Estimated by a model fitted to DFT

Cmcm Zr3AlN(021) on a P4_2/mnm cobalt(II) fluoride (100) substrate by estimated r2SCAN+rVV10 (remark: this method failed a lab check: work of separation) → work of separation 2.67 J/m²
P6/mmm CoSn(0001) on Pnma MgB4(001) by estimated r2SCAN+rVV10 (remark: this method failed a lab check: work of separation) → work of separation 3.61 J/m²
Fm-3m PbSe(110) on I4/mmm Sr4P2O(110) by estimated r2SCAN+rVV10 → work of separation 0.81 J/m²
Fm-3m PtSn2(111) on a Fm-3m triiron silicide (111) substrate by estimated r2SCAN+rVV10 → work of separation 2.79 J/m²